| formula | space group | system | theory | specific surface energy [J m⁻²] |
|---|---|---|---|---|
| Ba$_3$Ti$_2$VO$_9$ | C2/m | (100) face | ML-r²SCAN | 1.03 |
| Li$_{47}$AuS$_{24}$I$_2$ | P2/m | (001) face | ML-r²SCAN | 0.32 |
| Sb$_6$AsP$_4$ | P3 | (0001) face | ML-r²SCAN | 0.09 |
| CdCa$_2$SnTe$_4$ | Cm | (010) face | ML-r²SCAN | 0.35 |
| ScCu4Ag | Cmmm | (131) surface | ML-r²SCAN | 1.48 |
| TiWRu$_4$AlSn | P4/mmm | (110) face | ML-r²SCAN | 2.14 |
| CdZn$_7$In$_8$P$_8$S$_8$ | P1 | (111) face | ML-r²SCAN | 0.65 |
| RbNaBi$_2$Ti$_4$O$_{12}$ | Amm2 | (010) face | ML-r²SCAN | 0.94 |
| Cu2FeGeSe4 | Pmn21 | (010) surface | ML-r²SCAN+rVV10 | 0.35 |
| Cs$_2$BeMoO$_4$ | F-43m | (100) face | ML-r²SCAN | 0.34 |
| Li$_2$CaAl$_3$Ge$_2$C$_2$ | P-3m1 | (0001) face | ML-r²SCAN+rVV10 | 0.57 |
| Ho$_2$MgGe$_2$ | P4/mbm | (110) face | ML-r²SCAN | 1.46 |
| KYO2 | R-3m | (10-14) surface | ML-r²SCAN | 0.66 |
| BaMg$_4$Ag$_4$ | I4/m | (100) face | ML-r²SCAN | 0.75 |
| Hg$_2$OsCl$_6$ | C2/m | (20-1) face | ML-r²SCAN | 0.06 |
| Ti$_4$AlV$_4$In | I-4m2 | (103) face | ML-r²SCAN+rVV10 | 2.23 |
| Ni$_3$PtB$_4$ | P2$_1$/m | (012) face | ML-r²SCAN | 1.59 |
| V$_5$Pt$_3$ | I4/mcm | (101) face | ML-r²SCAN | 2.31 |
| LaMn$_2$ | Cm | (11-1) face | ML-r²SCAN | 0.98 |
| Y$_3$Mg$_2$Ru | Cmmm | (001) face | ML-r²SCAN | 1.01 |
| HfV2O5 | R-3m | (0001) surface | ML-r²SCAN | 1.05 |
| TaOS$_3$ | P-31m | (0001) face | ML-r²SCAN+rVV10 | 0.16 |
| Ti$_3$Nb$_2$Cd | P2$_1$/m | (10-1) face | ML-r²SCAN | 1.83 |
| MnCrTa2 | P21 | (010) surface | ML-r²SCAN | 2.64 |
| CsZr$_4$N$_5$ | R-3m | (10-17) face | ML-r²SCAN+rVV10 | 1.20 |
| Th6P5 | R-3m | (0001) surface | ML-r²SCAN | 1.34 |
| LaNi3Rh2 | Cmmm | (100) surface | ML-r²SCAN | 1.89 |
| Ta3W4Mo | P4/mmm | (001) surface | ML-r²SCAN | 3.55 |
| Rb2TlBr5 | I4mm | (112) surface | ML-r²SCAN+rVV10 | 0.19 |
| Rh$_3$Se$_8$ | I-43m | (100) face | ML-r²SCAN+rVV10 | 0.74 |
| TlHg$_3$Ge$_3$SnAs$_3$Se$_{12}$ | P1 | (100) face | ML-r²SCAN+rVV10 | 0.34 |
| Sr$_2$SiO$_4$ | P2$_1$ | (011) face | ML-r²SCAN | 0.91 |